According to ML-r2SCAN+rVV10, α-In2Se3 monolayer (tetrahedral In down) supported on In (001) has an ideal work of separation (unrelaxed) of 0.3 J/m^2.
According to ML-r2SCAN meta-GGA, InGa9Sn2 (P4/mmm) has an estimated VBM–CBM gap of 0.0 eV.
At the ML-r2SCAN with HSE06's shift level, amorphous Al94Sr6 oxynitride with 30% N (remark: a learned potential made the glass; this method failed a lab check) shows an estimated optical band gap E_g from the Tauc plot of 4.5 eV.
At the ML-HSE06 hybrid DFT level, Sr3La3Ge3Au3Se16 (P2_1/c) shows an estimated VBM–CBM gap of 1.9 eV.
At the ML-r2SCAN+D3 level, glassy As0.56Te0.34Ga0.1 (remark: a learned potential made the glass) shows an energy of formation of 0.0 eV/atom.
According to ML-HSE06 hybrid DFT, RbKEu2Bi2 (P4mm) has an estimated VBM–CBM gap of 1.3 eV.
According to ML-r2SCAN+rVV10, glassy Te0.88Ge0.08Ag0.04 (remark: a learned potential made the glass) has a modulus of elasticity in tension of 22 GPa.
At the ML-HSE06 + SOC level, the In0.0625Al0.4375Ga0.5N–In0.1875Al0.4375Ga0.375N heterointerface, (0001) orientation, at the in-plane lattice constant of Al0.6875Ga0.3125N (remark: this method failed a lab check) shows a VBM of In0.0625Al0.4375Ga0.5N relative to In0.1875Al0.4375Ga0.375N of -0.2 eV.